Learned estimates of DFT results for materials that may not exist (not calculations)

CaMgTiSb₂Au₅ [Cm] | ML-PBEsol + spin-orbit coupling | phonon-limited resistivity at 300 K 65 μΩ cm
barium zinc germanide BaZnGe [P-43m] | ML-DFT (r2SCAN) | phonon-limited resistivity at 300 K 98 μΩ cm
Sc14P2S9 [P312] | ML-PBEsol + spin-orbit coupling | phonon-limited resistivity at 300 K 73 μΩ cm
rubidium silver telluride RbAg₂Te₂ [P2₁/m] | ML-DFT (r2SCAN) | phonon-limited resistivity at 300 K 62 μΩ cm